Approximate values: calculated results with some random noise added.

Q: What is the approximate HSE E_b for neutral pair from neutral constituents (positive if bound) for a Mg_Ti-H_i pair in antiferrodistortive SrTiO3 (remark: sensitive to the host's soft mode; the perfect host can distort, which the reference lacks; the host may rearrange around Mg_Ti(0))? A: about 2.75 eV.
The approximate HSE number for the E_b for neutral pair from neutral constituents (positive if bound) of a C_O-Mg_Zr pair in monoclinic ZrO2 (No. 14) is about 4.54 eV.
The entry for the In0.5Ga0.5As-on-InP(001) heterointerface records the approximate r²SCAN valence band step from InP to In0.5Ga0.5As as 0.55 eV.
Q: What is the approximate r2SCAN+rVV10 work of separation for P3m1 CuScS2(11-20) on F-43m SiC(110)? A: 1.20 J m⁻².
As for Mg in place of Ge or Si at the interface of Ge on Si(001) (1.69×10¹⁴ per cm²), the ΔE_seg (bulk Si → interface) with approximate HSE comes out at about -0.98 eV.
With approximate HSE, the metastable donor level (0/+) below E_c for a N_O-Si_Hf pair in m-HfO2 is about 2.95 eV.
Estimated E_b for neutral pair from neutral constituents (positive if bound) for a C_N-Sc_Ga pair in GaN (approximate HSE): -0.1 eV.
Based on approximate PBE0, the transition level (5+/6+) above E_v for a N_O-Nb_Hf pair in monoclinic HfO2 (No. 14) (remark: N_O–Nb_Hf(+6) may not be converged) is estimated at 0.79 eV.
